Estimated by a model fitted to DFT

- hexagonal GaN, W$_{\mathrm{Ga}}$–Cu$_{\mathrm{Ga}}$ complex: ML-estimated DFT-HSE06 binding energy (positive = bound) for neutral pair from neutral constituents 4.39 eV
- c-Si, Fe$_{\mathrm{i}}$–Pt$_{\mathrm{Si}}$ complex: ML-DFT-HSE06 binding energy (positive = bound) for (Pt$_{\mathrm{Si}}$-Fe$_{\mathrm{i}}$)$^{-}$ formed from Pt$_{\mathrm{Si}}^{-}$ + Fe$_{\mathrm{i}}^{0}$ 0.91 eV
- 4H-SiC, diffusion of C-site W via C vacancies, +1 charge state: surrogate DFT-HSE06 migration barrier 4.68 eV
- o-HfO$_2$ (Pca2$_1$), Sn$_{\mathrm{Hf}}$–C$_{\mathrm{Hf}}$ complex: estimated DFT-HSE06 (remark: shallow levels aren't counted) (4-/6-) level relative to the valence band maximum 5.39 eV
- α-quartz SiO$_2$, P$_{\mathrm{O}}$–C$_{\mathrm{O}}$ complex: surrogate DFT-HSE06 binding energy (positive = bound) for neutral pair from neutral constituents 3.02 eV
- ZB GaAs, Zr$_{\mathrm{Ga}}$–O$_{\mathrm{As}}$ complex: surrogate DFT-HSE06 binding energy (positive = bound) for (O$_{\mathrm{As}}$-Zr$_{\mathrm{Ga}}$)$^{0}$ formed from O$_{\mathrm{As}}^{-}$ + Zr$_{\mathrm{Ga}}^{+}$ 1.18 eV
- 2H-AlN, Y$_{\mathrm{Al}}$–C$_{\mathrm{Al}}$ complex: estimated DFT-HSE06 binding energy (positive = bound) for (C$_{\mathrm{Al}}$-Y$_{\mathrm{Al}}$)$^{0}$ formed from C$_{\mathrm{Al}}^{0}$ + Y$_{\mathrm{Al}}^{0}$ 0.87 eV
- rutile GeO2 (P42/mnm), Ga on Ge's site next to Ga on Ge's site: surrogate DFT-HSE06 (remark: shallow levels aren't counted) (0/-) level relative to the valence band maximum 0.66 eV
- hexagonal La$_2$O$_3$, C$_{\mathrm{i}}$–v$_{\mathrm{La}}$ complex: ML-estimated DFT-HSE06 (remark: shallow levels aren't counted) (+/-) level relative to the valence band maximum 3.48 eV
- β-Si$_3$N$_4$, C$_{\mathrm{Si}}$–C$_{\mathrm{Si}}$ complex: surrogate DFT-HSE06 (remark: shallow levels aren't counted) (-/2-) level relative to the valence band maximum 3.8 eV
- zinc-blende GaP (F-43m), Si on P's site next to interstitial Cu: surrogate DFT-HSE06 binding energy (positive = bound) for (Si$_{\mathrm{P}}$-Cu$_{\mathrm{i}}$)$^{0}$ formed from Si$_{\mathrm{P}}^{-}$ + Cu$_{\mathrm{i}}^{+}$ 0.66 eV
- wurtzite BeO, interstitial S (S$_{\mathrm{i}}$) diffusion, +2 charge state: ML-predicted DFT-r2SCAN migration barrier 2.05 eV